Surrogate-model predictions

Formula & Symmetry & System & Method & Remark & Result \\
\hline
wurtzite AlN & P63mc & Hf on Al's site next to interstitial vanadium (V, which isn't a vacancy) & ML-DFT-HSE06 & shallow levels aren't counted & E(3+/4+) - E_VBM 0.96 eV \\
4H-SiC & - & selenium-hydrogen pair (Se_C–Hᵢ) & estimated DFT-HSE06 & shallow levels aren't counted & E(+/3+) - E_VBM 0.58 eV \\
zincblende ZnS & F4̄3m & molybdenum-nitrogen pair (Mo_Zn–N_S) & ML-predicted DFT-HSE06 & shallow levels aren't counted & E_CBM - E(0/+) 1.63 eV \\
rutile TiO₂ & - & hydrogen-lithium pair (Hᵢ–Liᵢ) & ML-estimated DFT-HSE06 & shallow levels aren't counted & E(+/2+) - E_VBM 3.23 eV \\
alpha-Al2O3 & R-3c & Br on O's site next to Mg on Al's site & ML-estimated DFT-HSE06 & - & Eb (isolated defects minus complex) for (Br_O–Mg_Al)⁰ from Br_O⁺ + Mg_Al⁻ 0.72 eV \\
beta-Ga₂O₃ & C2/m & phosphorus-fluorine pair (P_O–Fᵢ) & ML-DFT-HSE06 & - & Eb (isolated defects minus complex) for (P_O–Fᵢ)⁰ from P_O⁺ + Fᵢ⁻ 1.41 eV \\
o-HfO₂ & Pca2₁ & beryllium-bromine pair (Be_Hf–Br_O) & surrogate DFT-HSE06 & - & Eb (isolated defects minus complex) for neutral defects 6.23 eV \\
wurtzite GaN & - & lithium-tin pair (Li_Ga–Sn_Ga) & ML-estimated DFT-HSE06 & shallow levels aren't counted & E(0/+) - E_VBM 0.22 eV \\
rocksalt MgO & - & substitutional germanium on the magnesium site adjacent to an interstitial vanadium atom & surrogate DFT-HSE06 & shallow levels aren't counted & E(-/0) - E_VBM 5.49 eV \\
BN & F-43m & Sb on B's site next to interstitial F & ML-DFT-HSE06 & - & Eb (isolated defects minus complex) for (Sb_B–Fᵢ)⁺ from Sb_B²⁺ + Fᵢ⁻ 2.39 eV \\
C & Fd3̄m & beryllium-iron pair (Beᵢ–Feᵢ) & ML-DFT-HSE06 & - & Eb (isolated defects minus complex) for neutral defects 1.6 eV \\
alpha-Ge & - & oxygen-phosphorus pair (O_Ge–P_Ge) & surrogate DFT-HSE06 & - & Eb (isolated defects minus complex) for (O_Ge–P_Ge)⁰ from O_Ge⁻ + P_Ge⁺ 1.24 eV \\